Machine-learning estimates.

Ga6Ir4La [P-6m2] by ML-r²SCAN => Debye temperature 261 K